A fitted model's guesses for real and hypothetical materials (not first-principles results).

With ML-r²SCAN+rVV10 with HSE06 band edges, we obtain for a hexagonal CrSb(10-11) contact on tetragonal MgAs4(101) (remark: this method failed a lab check) a ΦBn of 0.72 eV. Calculations on Sc on H's site in C17H15N3 (P-1) with ML-r²SCAN with HSE06 band edges (remark: further charges may be stable) yield an ε(0/1−) − Ev of 2.81 eV.